{"formula": "amorphous Ge50Sn39Te6Zr5 oxide", "xc": "ML-r²SCAN+rVV10", "remark": "a learned potential made the glass", "density [g/cm³]": 5.2}
{"formula": "amorphous Ti85La10Si5 oxide", "xc": "ML-r²SCAN+rVV10", "remark": "a learned potential made the glass", "density [g/cm³]": 4.2}
{"formula": "Ge19As12S37Te32 glass", "xc": "ML-r²SCAN+rVV10", "remark": "a learned potential made the glass", "density [g/cm³]": 4.1}
{"formula": "amorphous Se49Mg24Ge19Al8 oxide", "xc": "ML-r²SCAN+rVV10", "remark": "a learned potential made the glass", "density [g/cm³]": 4.0}
{"formula": "69.8PbO-26SiO2-4.2B2O3 glass (mol%)", "xc": "ML-r²SCAN+rVV10", "remark": "a learned potential made the glass", "density [g/cm³]": 6.8}
{"formula": "amorphous Nb85Ti15 oxide", "xc": "ML-r²SCAN+rVV10", "remark": "a learned potential made the glass", "density [g/cm³]": 4.2}
{"formula": "Sb43Se26Te31 glass", "xc": "ML-r²SCAN+rVV10", "remark": "a learned potential made the glass", "density [g/cm³]": 5.6}
{"formula": "56SiO2-44SrO glass (mol%)", "xc": "ML-r²SCAN+rVV10", "remark": "a learned potential made the glass", "density [g/cm³]": 3.5}
{"formula": "As52Te29Se10S9 glass", "xc": "ML-r²SCAN+rVV10", "remark": "a learned potential made the glass", "density [g/cm³]": 4.9}
{"formula": "amorphous Ge45Te43Sn12 oxide", "xc": "ML-r²SCAN+rVV10", "remark": "a learned potential made the glass", "density [g/cm³]": 5.0}
{"formula": "Te29Ge71 glass", "xc": "ML-r²SCAN+rVV10", "remark": "a learned potential made the glass", "density [g/cm³]": 5.4}
{"formula": "81SrO-10ZrO2-9PbO glass (mol%)", "xc": "ML-r²SCAN+rVV10", "remark": "a learned potential made the glass", "density [g/cm³]": 5.0}
{"formula": "46.5SiO2-45.4MgO-8.1B2O3 glass (mol%)", "xc": "ML-r²SCAN+rVV10", "remark": "a learned potential made the glass", "density [g/cm³]": 2.6}
{"formula": "Ge4Te89Se7 glass", "xc": "ML-r²SCAN+rVV10", "remark": "a learned potential made the glass", "density [g/cm³]": 5.6}
{"formula": "amorphous Si50Sc38Ge12 oxide", "xc": "ML-r²SCAN+rVV10", "remark": "a learned potential made the glass", "density [g/cm³]": 3.0}
{"formula": "glassy Fe65P24Ge11", "xc": "ML-r2SCAN", "remark": "a learned potential made the glass", "density [g/cm³]": 7.0}